Within ML-r2SCAN+rVV10 with HSE06 band edges, the trigonal CaI2(0001)/monoclinic HfO2(11-1) interface is found to have a valence offset (film less substrate) of 0.86 eV.
AsMoO5F (space group #38) was studied in ML-r2SCAN+rVV10, where its formation energy equals -1.77 eV/atom.
amorphous Ge24Si76 was studied in ML-r2SCAN+rVV10 (remark: a learned potential made the glass), where its formation energy equals 0.19 eV/atom.
a-ZrO2 with a BiSb overlayer was studied in ML-r²SCAN (remark: a learned potential made the glass), where its unrelaxed work of separation equals 0.28 J/m².
A (013)-oriented surface of calcium titanium sulfide (space group #62) (from the bulk band edges) was studied in ML-r2SCAN+rVV10, where its ionization energy equals 5.89 eV.
Within ML-r²SCAN, Sr2ZrTa4Sn4Pt4 (space group #187) is found to have a formation energy of -0.66 eV/atom.
The (100) surface of HfPt3 (space group Pmmn) was studied in ML-r²SCAN, where its work function equals 4.94 eV.
Within ML-r²SCAN, crystalline RuW on amorphous HfSiO4 with 7 O/nm² between them (remark: a learned potential made the glass) is found to have a unrelaxed work of separation of 1.13 J/m².
Within ML-r²SCAN, an amorphous SiO2/HfO2 stack with an oxide layer whose cations are 75% gallium and 25% scandium (remark: a learned potential made the glass; this method failed a lab check; the HfO2 is largely crystalline) is found to have a threshold shift of 0.048 V.
LiTi4TlV6C8O8 (space group #99) was studied in ML-r2SCAN+U, where its plasma frequency equals 2.28 eV.
Within ML-r2SCAN+rVV10, a film of tetragonal YB4(100) on triclinic HfZrO4(001) [baddeleyite (001)] (remark: this method failed a lab check) is found to have a work of separation of 1.91 J/m².
glassy Ge–Si–Te–Se (21 at.% Ge, 13 at.% Si, 9 at.% Te and 57 at.% Se) was studied in ML-r2SCAN+rVV10 (remark: a learned potential made the glass), where its Young's modulus equals 15.8 GPa.
Within ML-HSE06 + spin-orbit coupling, In0.75Ga0.25As/In0.3125Al0.25Ga0.4375As0.75Sb0.25 on InP(001) (remark: this method failed a lab check) is found to have a hole barrier from the first layer into the second of -0.09 eV.
A H interstitial (H(i)) in zinc palladium fluoride (ZnPdF6) (space group #148) was studied in ML-r2SCAN with HSE06 band edges (remark: further charges may be stable), where its transition level above valence band (+1/0) equals 2.34 eV.
the Mg-Zr-Zn compound MgZrZn6 (space group #38) was studied in ML-r²SCAN, where its shear modulus equals 38.5 GPa.
Within ML-r2SCAN+rVV10 with HSE06 band edges, Sm at the Te position (SmTe) in Mg2Ga2Te2Se3 (space group #164) (at the allowed chemical potentials that minimize its formation energy) (remark: further charges may be stable) is found to have a formation energy with Fermi level in mid gap of 2.48 eV.